Neural-network predictions for real and hypothetical materials

We ran ML-r²SCAN shifted to the HSE06 gap on the calcium hafnium zinc oxide Ca3Hf4ZnO12 (I-4, tetragonal) and found that its optical absorption edge at 1 μm⁻¹ (direct transitions only) is 6.04 eV.